Machine-learning estimates, not calculations

With ML-estimated r²SCAN+rVV10, we obtain for a Cd(0001)/Y₃Ge₅(010) stack a work of separation of 1.2 J/m².

Calculations on a Cu(110)/SrPd₂(100) stack with ML-estimated r²SCAN+rVV10 yield a work of separation of 2.4 J/m².

Calculations on a Nb(100)/NbSi₂(10-10) stack with ML-estimated r²SCAN+rVV10 yield a work of separation of 4.8 J/m².

Calculations on I-42d ZnGeP2(110) on F-43m ScPtSb(110) with ML-estimated r²SCAN+rVV10 yield a work of separation of 1.5 J/m².

Calculations on a NiAs(10-11)/Al₄CO₄(010) stack with ML-estimated r²SCAN+rVV10 (remark: this method failed a lab check: work of separation) yield a work of separation of 1 J/m².

With ML-estimated r²SCAN+rVV10, we obtain for a MgCu₂(110)/Al(110) stack a work of separation of 3.1 J/m².

Calculations on a Ti₂GaN(0001)/V₃B₄(001) stack with ML-estimated r²SCAN+rVV10 yield a work of separation of 4.8 J/m².

Calculations on a Sb(0001) coating on LiCl(110) with ML-estimated r²SCAN+rVV10 (remark: this method failed a lab check: a work of adhesion's change between two substrates) yield a work of separation of 0.2 J/m².